According to ML-r2SCAN+rVV10 with HSE06 band edges, a Pt(111)/AgAlSe$_2$(101) Schottky contact (remark: this method failed a lab check) has an electron Schottky barrier of 1.14 eV.

According to ML-r2SCAN+rVV10 with HSE06 band edges, I4/mmm ZrAl3(001) on P-3m1 Mg3Sb2(0001) (remark: this method failed a lab check) has an electron Schottky barrier of 0.02 eV.